Properties predicted by machine learning for possibly hypothetical materials (not first-principles results).

ML-r²SCAN run on Ge4SiO4MoSe5 (P-4) (remark: without LO-TO splitting) finished: highest-frequency Γ mode without LO–TO splitting = 942 cm^-1